Estimates, from a fitted model

For each compound: ML-estimated band gap energy [eV]; ML-estimated static relative permittivity
Zr0.3Ce0.7S2: 1.51, 21.9
ReSO: 1.26, 17.4
CuGa0.39Cr0.61O2: 2.94, 9.7
Ge0.7Sn0.3PbS3: 2.05, 25.0
Mg0.03Cd0.97MnO3: 1.75, 22.8
Bi2Te0.2Se2.8: 0.38, 101
Co2W4Br2O11: 2.45, 8.9
Ag0.95K0.05GaSe2: 1.81, 9.9